{"formula": "Ba₆Sr₃Ir", "sg": "Cmcm", "xc": "ML-DFT-r2SCAN", "ΔE_f [eV/atom]": -0.08}
{"formula": "MgMnV", "sg": "P-31m", "xc": "ML-DFT-r2SCAN", "ΔE_f [eV/atom]": 0.04}